ML-r2SCAN meta-GGA gives tetragonal NaHfSb in P4/nmm, tetragonal a rigidity modulus of 23 GPa.
ML-r2SCAN+rVV10 predicts that trigonal Li2Mn2Se3 in P-3, trigonal has a rigidity modulus of 17 GPa.